* La3Ni2In4 in P-6: ML-r²SCAN formation energy per atom -0.57 eV/atom
* MgRh2Al8 in Immm: ML-r²SCAN formation energy per atom -0.45 eV/atom